Properties predicted by machine learning for known or invented materials (not calculations).

Calculations on a C substitutional on N in Ba₄MgSi₂N₆ (Fddd) with ML-HSE06 (remark: further charges may be stable) yield a transition level above valence band (0/-1) of 1.18 eV. Calculations on an O-on-Hg antisite defect in HgBeO₂ (I4̄2d) with ML-HSE06 (remark: further charges may be stable) yield a transition level above valence band (0/-1) of 1.55 eV. With ML-DD-RSH-CAM, we obtain for a C substitutional on As in Sr₃As₄ (Fdd2) (remark: further charges may be stable) a transition level above valence band (0/-1) of 1.14 eV. Calculations on the Ge vacancy in LaGeS₂ (Pnma) with ML-r2SCAN+rVV10 with HSE06 band edges (remark: further charges may be stable) yield a transition level above valence band (0/-1) of 0.23 eV. Calculations on C on P's site in PtP2 (Pa-3) with ML-HSE06 (remark: further charges may be stable) yield a transition level above valence band (0/-1) of 0.02 eV. Calculations on a Se substitutional on Cl in plutonium(IV) chloride (PuCl₄) (Cmmm) with ML-r2SCAN+rVV10 with HSE06 band edges (remark: further charges may be stable) yield a transition level above valence band (0/-1) of 1.95 eV. Calculations on H at an interstitial site in Rb₃AcU₂O₉ (P3̄m1) with ML-HSE06 (remark: further charges may be stable) yield a transition level above valence band (0/-1) of 3.49 eV. With ML-r2SCAN with HSE06 band edges, we obtain for a N substitutional on O in caesium metaborate (CsBO₂) (R3̄m) (remark: further charges may be stable) a transition level above valence band (0/-1) of 3.15 eV. Calculations on a P substitutional on Se in YScSe₃ (Ibam) with ML-r2SCAN+rVV10 with HSE06 band edges (remark: further charges may be stable) yield a transition level above valence band (0/-1) of 0.32 eV. Calculations on a Mn substitutional on Ti in titanium(IV) oxide (TiO₂) (C2/m) with ML-r2SCAN with HSE06 band edges (remark: further charges may be stable) yield a transition level above valence band (0/-1) of 3.00 eV. With ML-r2SCAN with HSE06 band edges, we obtain for K on Ba's site in Ba2ZnMoO6 (Fm-3m) (remark: further charges may be stable) a transition level above valence band (0/-1) of 0.68 eV. With ML-HSE06, we obtain for a N substitutional on S in Ag₂BeSnS₄ (I4̄) (remark: further charges may be stable) a transition level above valence band (0/-1) of 0.60 eV. Calculations on Cd on Ga's site in CuCd2GaSe4 (Pmn21) with ML-DD-RSH-CAM (remark: further charges may be stable) yield a transition level above valence band (0/-1) of 0.47 eV. With ML-HSE06, we obtain for a Li substitutional on Sr in Sr₇Zr(BO₃)₆ (R3̄) (remark: further charges may be stable) a transition level above valence band (0/-1) of 0.94 eV. Calculations on a N substitutional on Se in Bi₂Ge₄Se₇ (R3̄m) with ML-HSE06 (remark: further charges may be stable) yield a transition level above valence band (0/-1) of 0.00 eV. Calculations on a K substitutional on Ba in BaGa(BO₃)F₂ (P6₃/m) with ML-HSE06 (remark: further charges may be stable) yield a transition level above valence band (0/-1) of 0.60 eV. With ML-r2SCAN with HSE06 band edges, we obtain for the P vacancy in ordered In₀.₈₇₅Al₀.₁₂₅P (F4̄3m) (remark: further charges may be stable) a transition level above valence band (0/-1) of 1.25 eV. With ML-HSE06, we obtain for a Br substitutional on Te in AgZn₂AlTe₄ (I4̄2m) (remark: further charges may be stable) a transition level above valence band (0/-1) of 1.87 eV. With ML-HSE06, we obtain for a Mg substitutional on Co in CoPN₂ (P3m1) (remark: further charges may be stable) a transition level above valence band (0/-1) of 0.67 eV. With ML-HSE06, we obtain for an As substitutional on Si in sodium monosilicide (NaSi) (C2/c) (remark: further charges may be stable) a transition level above valence band (0/-1) of 1.25 eV. With ML-r2SCAN with HSE06 band edges, we obtain for Mg on Tb's site in Tb2O3 (R-3c) (remark: further charges may be stable; 4f levels left out) a transition level above valence band (0/-1) of 1.03 eV. Calculations on Cl vacancy in CsZn2(BO3)Cl2 (R32) with ML-DD-RSH-CAM (remark: further charges may be stable) yield a transition level above valence band (0/-1) of 6.98 eV. Calculations on S on Si's site in SiMo7S14O2 (Aea2) with ML-DD-RSH-CAM (remark: further charges may be stable) yield a transition level above valence band (0/-1) of 1.13 eV. With ML-r2SCAN with HSE06 band edges, we obtain for Sr on La's site in LaBO3 (P21/m) (remark: further charges may be stable) a transition level above valence band (0/-1) of 1.04 eV.